{"formula": "Te14H10Zr4O3", "sg": "P-1", "xc": "ML-r2SCAN+rVV10", "me* [m_0]": 1.02}
{"formula": "MgTaNbN4", "sg": "Pnma", "xc": "ML-DFT-r2SCAN", "me* [m_0]": 0.66}
{"formula": "Zn3MoN4", "sg": "Pmn21", "xc": "ML-DFT-r2SCAN", "me* [m_0]": 1.91}
{"formula": "CsBrF2", "sg": "Pnma, #62", "xc": "ML-r2SCAN+rVV10", "me* [m_0]": 3.4}